Estimated by a model fitted to DFT

hexagonal Sr (0001) with a hexagonal NiAs (10-10) overlayer was studied in ML-r2SCAN+rVV10, where its ideal work of separation (W_sep) equals 2.2 J m⁻².
ε-GaSe (0001) with an orthorhombic ZnCl2 (010) overlayer was studied in ML-r2SCAN+rVV10, where its ideal work of separation (W_sep) equals 0.2 J m⁻².
Within ML-r2SCAN+rVV10, hexagonal BaAgP (10-10) with an orthorhombic BaAu2P4 (001) overlayer is found to have an ideal work of separation (W_sep) of 1 J m⁻².
Cmcm YGe(111) on P-6m2 WN(0001) was studied in ML-r2SCAN+rVV10, where its ideal work of separation (W_sep) equals 3.8 J m⁻².
ε-Ni3N (0001) with a tetragonal MnIr (101) overlayer was studied in ML-r2SCAN+rVV10, where its ideal work of separation (W_sep) equals 4.5 J m⁻².
tetragonal Ta2Se (001) with an α-Tl (10-10) overlayer was studied in ML-r2SCAN+rVV10, where its ideal work of separation (W_sep) equals 0.6 J m⁻².
Within ML-r2SCAN+rVV10, P4/nmm PaAs2(001) on Pm-3m NdCd(111) is found to have an ideal work of separation (W_sep) of 1.8 J m⁻².
Within ML-r2SCAN+rVV10, cubic HfC (100) with a tetragonal TaRu (110) overlayer is found to have an ideal work of separation (W_sep) of 3.7 J m⁻².
Within ML-r2SCAN+rVV10, the Ru (0001)–Ti-terminated Ti3SiC2 (0001) interface (remark: this method has passed no lab check, and failed one on pairs that react) is found to have a separation work of 5.6 J m⁻².
loellingite FeAs2 (010) with a layered LiNbO2 (0001) overlayer was studied in ML-r2SCAN+rVV10, where its ideal work of separation (W_sep) equals 0.9 J m⁻².
Within ML-r2SCAN+rVV10, body-centered cubic V (110) with a hexagonal La (0001) overlayer is found to have an ideal work of separation (W_sep) of 2.9 J m⁻².
Within ML-r2SCAN+rVV10, hexagonal NbN (10-10) with a cubic MgAg (111) overlayer is found to have an ideal work of separation (W_sep) of 1.7 J m⁻².
Within ML-r2SCAN+rVV10, the Pt (001)–ZrSi (210) interface (remark: this method has passed no lab check, and failed one on pairs that react) is found to have a separation work of 4.5 J m⁻².
Within ML-r2SCAN+rVV10, cubic Rb2O (100) with a hexagonal TiSe (10-10) overlayer (remark: this method failed a lab check: work of separation) is found to have an ideal work of separation (W_sep) of 0.3 J m⁻².
Fm-3m Cu(111) on Im-3m Mo(100) was studied in ML-r2SCAN+rVV10, where its ideal work of separation (W_sep) equals 3.7 J m⁻².
Fm-3m NbN(100) on R-3m LiRhO2(0001) was studied in ML-r2SCAN+rVV10 (remark: this method failed a lab check: work of separation), where its ideal work of separation (W_sep) equals 0.9 J m⁻².
CsCl-type TbMg (100) with an orthorhombic ZrTe5 (010) overlayer was studied in ML-r2SCAN+rVV10, where its ideal work of separation (W_sep) equals 2.3 J m⁻².
Fm-3m LaH2(111) on Fm-3m Na2Se(111) was studied in ML-r2SCAN+rVV10 (remark: this method failed a lab check: work of separation), where its ideal work of separation (W_sep) equals 0.4 J m⁻².
3C-Ag (100) with a hexagonal AuSn (0001) overlayer was studied in ML-r2SCAN+rVV10, where its ideal work of separation (W_sep) equals 1.9 J m⁻².
cubic InP (111)B with a hexagonal WC (10-10) overlayer was studied in ML-r2SCAN+rVV10 (remark: this method failed a lab check: work of separation), where its ideal work of separation (W_sep) equals 1.9 J m⁻².
P-3m1 HfTe2(0001) on R-3m KHoS2(0001) was studied in ML-r2SCAN+rVV10 (remark: this method failed a lab check: work of separation), where its ideal work of separation (W_sep) equals 0.3 J m⁻².
A15 Nb3Te (100) with a tetragonal Zr3Te (110) overlayer was studied in ML-r2SCAN+rVV10, where its ideal work of separation (W_sep) equals 3.6 J m⁻².
Within ML-r2SCAN+rVV10, cubic Mg2Sn (111) with a hexagonal Sc5Si3 (0001) overlayer (remark: this method failed a lab check: work of separation) is found to have an ideal work of separation (W_sep) of 2.2 J m⁻².
cuprite Cu2O (110) with a tetragonal CoSn2 (101) overlayer was studied in ML-r2SCAN+rVV10 (remark: this method failed a lab check: work of separation), where its ideal work of separation (W_sep) equals 1.5 J m⁻².
the Ta (110)–rutile-type GeO2 (110) interface was studied in ML-r2SCAN+rVV10 (remark: this method failed a lab check: a work of adhesion's change between two substrates), where its separation work equals 2.5 J m⁻².
Within ML-r2SCAN+rVV10, Pnma ScAlO3(100) on R-3 MgTiO3(10-14) is found to have an ideal work of separation (W_sep) of 2.4 J m⁻².
body-centered cubic W (111) with a cubic LaH2 (111) overlayer was studied in ML-r2SCAN+rVV10, where its ideal work of separation (W_sep) equals 2.5 J m⁻².
cubic Si (110) with a rhombohedral Zr3O (10-11) overlayer was studied in ML-r2SCAN+rVV10 (remark: this method failed a lab check: work of separation), where its ideal work of separation (W_sep) equals 3.6 J m⁻².
orthorhombic SrH2 (100) with a cubic YIr2 (100) overlayer was studied in ML-r2SCAN+rVV10 (remark: this method failed a lab check: work of separation), where its ideal work of separation (W_sep) equals 1.9 J m⁻².
β-Li3Sb (111) with a trigonal SrMg2N2 (0001) overlayer was studied in ML-r2SCAN+rVV10, where its ideal work of separation (W_sep) equals 0.8 J m⁻².
the NiAl (110)–YTaO4 (010) interface was studied in ML-r2SCAN+rVV10 (remark: this method failed a lab check: a work of adhesion's change between two substrates), where its separation work equals 0.7 J m⁻².
Hf(0001) on YB6(111) (calcium hexaboride structure) was studied in ML-r2SCAN+rVV10 (remark: this method has passed no lab check, and failed one on pairs that react), where its separation work equals 3.5 J m⁻².